Machine-learning estimates, not calculations

At the ML-r2SCAN level, diffusing Co interstitials [+2] in SiC [F-43m] (3C) shows a migration enthalpy of 2.44 eV.
According to ML-predicted r2SCAN, the Y_Sc-V_Sc pair [-3] in Sc2O3 (bixbyite) has an activation energy for migration of 2.72 eV.
At the ML-predicted HSE06 level, interstitial Fe in the +3 charge state in rutile TiO2 shows a migration barrier of 1.28 eV.